Approximate values: calculated results with some random noise added.

The approximate r²SCAN+rVV10 prediction for the interfacial work of separation of Cu2CdSiS4 (010) on a GaSe (0001) [P6_3/mmc] substrate is 0.7 J/m².
System: ZrS (001) on a V2O5 (001) substrate (remark: this method failed a lab check: work of separation); functional: approximate r²SCAN+rVV10; interfacial work of separation: about 1.8 J/m².
In the case of LaPO4 (010) with a Cu (001) overlayer (remark: this method failed a lab check: a work of adhesion's change between two substrates), the interfacial work of separation from approximate r²SCAN+rVV10 is 0.94 J/m².
With approximate r²SCAN+rVV10, the interfacial work of separation for V-terminated VB2 (0001) with an Ag (111) overlayer is about 2.9 J/m².
Approximate r²SCAN+rVV10 predicts the interfacial work of separation for Ag2BaGeS4 (110) on a rhombohedral Al2O3 (0001) substrate to be 1.06 J/m².
Next is Ba2ZrS4 (001) on a MgF2 (110) substrate, where approximate r²SCAN+rVV10 puts the interfacial work of separation at 0.1 J/m².
The interfacial work of separation obtained with approximate r²SCAN+rVV10 for NiSi (111) with a Ru (0001) overlayer (remark: this method failed its lab check) is 4.76 J/m².
According to approximate r²SCAN+rVV10, the interfacial work of separation for Fe (110) on a Co2MnSi (110) substrate equals about 5.99 J/m².
Using approximate r²SCAN+rVV10, we find that the interfacial work of separation for ErMg (100) on a MgO (100) substrate (remark: this method failed a lab check: work of separation) is 0.7 J/m².
Approximate r²SCAN+rVV10 predicts the interfacial work of separation for P21/m TaSe3(10-1) on P63/mmc MnBi(10-11) to be about 0.86 J/m².
The interfacial work of separation for Cmcm Sr2Ta2O7(010) on R-3m Sr2NBr(10-14), according to approximate r²SCAN+rVV10, is 0.7 J/m².
Our approximate r²SCAN+rVV10 estimate of the interfacial work of separation for Ba2PbO4 (001) on a GeSb2Te4 (0001) substrate is about 0.3 J/m².
For Ir2P (100) on a FePt (001) substrate, approximate r²SCAN+rVV10 gives the interfacial work of separation as about 6.32 J/m².
Using approximate r²SCAN+rVV10, we find that the interfacial work of separation for MoB2 (10−14) with a Sb (0001) overlayer is about 1.4 J/m².
As for cubic CdS (110) on a Ba2In2O5 (100) substrate, the interfacial work of separation with approximate r²SCAN+rVV10 comes out at 1.60 J/m².
With approximate r²SCAN+rVV10, the interfacial work of separation for GaN (11−20) with a Re (0001) overlayer (remark: this method failed its lab check) is 1.9 J/m².
